Machine-learning estimates, not calculations

- α-Al2O3, germanium at the aluminum position complexed with iodine at the oxygen position: ML-estimated HSE06 (remark: shallow levels aren't counted) transition level above valence band (+2/0) 4.92 eV
- wurtzite GaN (space group P63mc), Mg on Ga's site next to Na on Ga's site: estimated HSE06 (remark: shallow levels aren't counted) transition level above valence band (-2/-3) 1.9 eV
- hafnium oxide (HfO2) (space group No. 29), fluorine at an interstitial site complexed with lithium at an interstitial site: ML-estimated HSE06 (remark: shallow levels aren't counted) transition level above valence band (+1/0) 0.99 eV
- α-quartz SiO2 (space group No. 154), phosphorus at the silicon position complexed with lithium at an interstitial site: ML-predicted HSE06 (remark: shallow levels aren't counted) transition level above valence band (0/-2) 7.59 eV